ML estimates for possibly hypothetical materials (not simulated directly).

| Crystal | Space group | Theory | Result |
|---|---|---|---|
| Hf₉Sn₂Bi | #123 | ML-r²SCAN | elastic constant (C44) 73 GPa |
| Y₆Ge₂SSe₃ | #12 | ML-r²SCAN | unscreened plasma energy of free electrons 3.8 eV |
| Mg₅Ti₄Al₂ZnSn | #63 | ML-r²SCAN | elastic constant (C12) 46 GPa |
| CuC₈H₁₆Se₄I | #79 | ML-r²SCAN+rVV10 shifted to the HSE06 gap | predicted onset above band gap 0.13 eV |